Rough figures, taken from calculations and perturbed at random

Formula; Symmetry; Case; Theory; Remark; Result
HfO2 (hafnium dioxide); No. 29; vacancy-assisted diffusion of substitutional nitrogen on oxygen sites, polar orthorhombic, charge state -1; approximate r2SCAN; "The program warned of excitonic_instability at the lowest form or on the highest hop, so an electronic state may not be the lowest; At the highest saddle the closed shell isn't the lowest electronic state; If the spin changes on the way, to 2 unpaired electrons, the barrier in HSE06 could be as low as 3.03 eV"; migration barrier height along [0 0 1] 2.33 eV
4H-carborundum; No. 186; titanium on the silicon site complexed with a silicon vacancy; approximate HSE06; "Ti_Si–v_Si(-1) can rearrange into a lower defect; Ti_Si–v_Si can rearrange into a lower defect"; (-/2-) CTL above the VBM 2.51 eV